This document contains no calculations or measurements, only machine-learned estimates of what each named method would give. Some random noise has been added.

The predicted complex binding energy for neutral pair from neutral constituents (positive = bound) for C on Ge's site next to Si on Ge's site in diamond-cubic Ge (Fd-3m), using surrogate HSE06, is about 0.0 eV.
Next is substitutional Bi at the interface between Cu (fcc) and Si(110) (remark: an idealized interface), where surrogate r²SCAN puts the best-site segregation energy (interface minus semiconductor interior) at about -0.58 eV.
Surrogate r²SCAN predicts the interface segregation energy (lowest-energy interface site minus semiconductor bulk site) for C at a site normally held by Ge at the junction of La and Ge(110) (remark: an idealized interface) to be -0.5 eV.
The table lists the surrogate r²SCAN film-substrate work of separation (including relaxation, with the impurity remaining on the surface where it is more stable) for BeAl2O4(100) (olivine structure) covered first with a sheet density of 6.2e14 H atoms per cm² and then with NiAl(110) (remark: not checked against measurements) as 0.52 J/m².
Checked the surrogate HSE06 pairing energy for neutral pair from neutral constituents (isolated defects minus complex) for the (O_i–Bi_O) defect complex in monoclinic ZrO2 and got about 2.6 eV.
According to surrogate HSE06, the interstitial binding energy (relative to the existing neutral cluster and a distant neutral interstitial, positive if bound) for the Au_i defect bound to a cluster of three Be substituted next to a vacancy in germanium (Ge) equals about 4.17 eV.
The binding energy (neutral defects, energy released on pairing) that surrogate HSE06 assigns to Ag on B's site next to interstitial vanadium in BN (F-43m) is about 4.94 eV.
The association energy (neutral defects, isolated defects minus complex) for the (Sb_{Zn} + Cr_{i}) complex in zinc blende ZnS, according to surrogate HSE06, is about 1.7 eV.
What does surrogate HSE06 give for the cluster binding energy (isolated neutral vacancy and dopants minus the neutral cluster) of the vacancy-centred C2Bi2V cluster in diamond cubic silicon (Fd-3m)? 5.1 eV.
Question: For the copper–lanthanum complex (Cu$_{i}$–La$_{Zr}$) in monoclinic ZrO$_{2}$ (P2$_{1}$/c, monoclinic), what is the binding energy E$_{b}$ (positive if bound) for neutral defects in surrogate HSE06? Answer: 4.42 eV.
Within the surrogate HSE06 approximation, the complex binding energy (neutral pair from neutral constituents, energy cost of separating the pair) for Bi on O's site next to interstitial Hf in MgO (Fm-3m) takes the value 6.50 eV.
If you need the E$_{bind}$ (positive = bound) for neutral defects for the $\mathrm{P_{Ge}}$-$\mathrm{Sn_{Ge}}$ complex in Ge, surrogate HSE06 gives 1.10 eV.
In surrogate r²SCAN, the dopant segregation energy associated with a single N atom replacing Si located at the Si(001)/YGe (CrB type) boundary (remark: an idealized interface) is -2.0 eV.
Entry for Zr at an interstitial site at the boundary between SiGe(110) and a film of Co (hcp) (remark: an idealized interface): surrogate r²SCAN energy of segregation (dopant at the optimal interface site minus dopant in the semiconductor) = about -2.7 eV.
We consider the Mg_Si substitutional defect at the a-Ta0.7Ga0.3O2.2/Si(001) interface (remark: an idealized interface; a learned potential made the glass), for which the surrogate r²SCAN interface segregation energy (lowest-energy interface site minus semiconductor bulk site) is -2.49 eV.
The short answer is that the surrogate r²SCAN+rVV10 work of separation for ScPO4(100) (zircon structure) covered first with 0.91 ML of P and then with Mo(110) (remark: this method failed a lab check: a work of adhesion's change between two substrates) is 0.56 J/m².
